compound; functional; remark; result
LaSc₀.₇₅Ga₀.₂₅O₃/SrTi₀.₂₅Sn₀.₇₅O₃ heterostructure, coherently strained to (001)-oriented SrHf₀.₂₅Ti₀.₇₅O₃; an ML model of a dielectric-dependent hybrid + SOC; this method failed a lab check; ΔEc (SrSn₀.₇₅Ti₀.₂₅O₃ relative to LaGa₀.₂₅Sc₀.₇₅O₃) -1.53 eV
β-Al0.75Ga1.25O3/β-Al1.5In0.5O3 on β-In0.25Ga1.75O3(−201); an ML model of a dielectric-dependent hybrid + SOC; this method failed a lab check; ΔEc (β-Al₁.₅In₀.₅O₃ relative to β-Al₀.₇₅Ga₁.₂₅O₃) 0.50 eV
β-Al1.5In0.5O3/β-Al1.25In0.5Ga0.25O3 on β-Al0.75In0.5Ga0.75O3(−201); an ML model of a dielectric-dependent hybrid + SOC; this method failed a lab check; ΔEc (β-Al₁.₂₅In₀.₅Ga₀.₂₅O₃ relative to β-Al₁.₅In₀.₅O₃) -0.34 eV
β-In₀.₅Al₀.₅GaO₃/β-Ga₁.₅In₀.₅O₃ heterostructure, coherently strained to (010)-oriented β-Ga₂O₃; an ML model of a dielectric-dependent hybrid + SOC; this method failed a lab check; ΔEc (β-In₀.₅Ga₁.₅O₃ relative to β-Al₀.₅In₀.₅GaO₃) -0.39 eV
BaSn₀.₅Zr₀.₅O₃/Pb₀.₅Ba₀.₅ZrO₃ heterostructure, coherently strained to (001)-oriented BaZr₀.₇₅Sn₀.₂₅O₃; an ML model of a dielectric-dependent hybrid + SOC; this method failed a lab check; ΔEc (Ba₀.₅Pb₀.₅ZrO₃ relative to BaZr₀.₅Sn₀.₅O₃) -1.06 eV
AgTaO₃/PbZrO₃ heterostructure, coherently strained to (001)-oriented BaSn₀.₂₅Ge₀.₇₅O₃; an ML model of a dielectric-dependent hybrid + SOC; this method failed a lab check; ΔEc (PbZrO₃ relative to AgTaO₃) 0.36 eV
Pb₀.₅Ba₀.₅HfO₃/SrZrO₃ heterostructure, coherently strained to (001)-oriented SrZr₀.₅Ti₀.₅O₃; an ML model of a dielectric-dependent hybrid + SOC; this method failed a lab check; ΔEc (SrZrO₃ relative to Ba₀.₅Pb₀.₅HfO₃) 0.98 eV
PbTiO₃/BaTiO₃ heterostructure, coherently strained to (001)-oriented BiInO₃; an ML model of a dielectric-dependent hybrid + SOC; this method failed a lab check; ΔEc (BaTiO₃ relative to PbTiO₃) -0.06 eV